Estimates, from a fitted model

# ML-estimated incompressibility [GPa]; ML-estimated formation enthalpy [eV/atom]; ML-estimated Young's modulus [GPa]
K1.22H0.78ZnC2O6: 41, -1.74, 58
Mg0.005Mn0.009Zn0.036Fe0.95CO3 (R-3c, no. 167): 120, -1.58, 110
LaCu3C2S7: 42, -0.58, 48
La6WO12: 130, -3.52, 150
Ba0.012Ca0.108Mn2.43Al1.98Fe0.47Si3O12: 180, -2.93, 230
SrTi(SiO3)3 (P-6c2, no. 188): 120, -3.22, 160
Fe3P0.78S0.22: 150, -0.32, 170
Li4CaO4: 80, -2.14, 140